Estimated by a model fitted to DFT

crystal  functional  remark  interfacial work of separation [J/m2]
cubic lithium selenide (111) with a hexagonal lanthanum (0001) overlayer  ML-estimated r2SCAN+rVV10  this method failed a lab check: work of separation  0.6
cubic copper(I) iodide (110) with a silica (110) (I-42d) overlayer  ML-estimated r2SCAN+rVV10  -  0.7
tetragonal tin dioxide (100) with a cubic CoGa (110) overlayer  ML-estimated r2SCAN+rVV10  this method failed a lab check: work of separation  1.3
cubic copper (111) with a cubic LaRh2 (111) overlayer  ML-estimated r2SCAN+rVV10  -  2.6
cubic nickel oxide (100) with a cubic potassium zinc fluoride (110) overlayer  ML-estimated r2SCAN+rVV10  -  0.9
hafnium (0001) coating on niobium monoboride (010)  ML-estimated r2SCAN+rVV10  this method has passed no lab check, and failed one on pairs that react  4.3
cubic Cu3VS4 (110) with a cubic ScPdSb (110) overlayer  ML-estimated r2SCAN+rVV10  -  1.4
rhombohedral sodium lutetium sulfide (10-14) with a trigonal silica (10-10) overlayer  ML-estimated r2SCAN+rVV10  -  1.4
cubic osmium monosilicide (110) with an orthorhombic cesium peroxide (010) overlayer  ML-estimated r2SCAN+rVV10  -  1.2
Ir(001) on BaF2(110) (fluorite structure)  ML-estimated r2SCAN+rVV10  this method failed a lab check: a work of adhesion's change between two substrates  0.6
I4/mmm TiGa3(101) on Pnma PbBr2(101)  ML-estimated r2SCAN+rVV10  this method failed a lab check: work of separation  0.7
yttrium (0001) coating on B-terminated ditungsten boride (001)  ML-estimated r2SCAN+rVV10  this method has passed no lab check, and failed one on pairs that react  3.5